* P63/mmc InGaO3(11-20) on P6/mmm Li3N(10-10): ML-r2SCAN+rVV10 with HSE06 band edges E_v(InGaO3) - E_v(Li3N) -2.42 eV
* Sr4ZnSn (No. 2): ML-r2SCAN ΔH_f -0.37 eV per atom
* (TiO2)0.913(B2O3)0.087 glass: ML-r2SCAN+rVV10 (remark: a learned potential made the glass) ρ 3.66 g/cc
* TaC2O6(01-11) surface (No. 147), from the bulk band edges: ML-r2SCAN ionization energy 8.25 eV
* ErAu2ScSe2S2 (No. 26): ML-r2SCANh (remark: without LO-TO splitting) highest phonon wavenumber at q = 0 (without LO–TO splitting) 349 cm^-1
* CdZn4Te4Se(010) surface (No. 44): ML-r2SCAN+rVV10 surface formation energy 0.41 J/m2
* bilayer ThNBr: ML-r2SCAN+rVV10 (remark: this method failed a lab check) work of adhesion 0.368 J/m2
* Ca4PdZn3 (Pmm2): ML-r2SCAN predicted band-gap energy 0.00 eV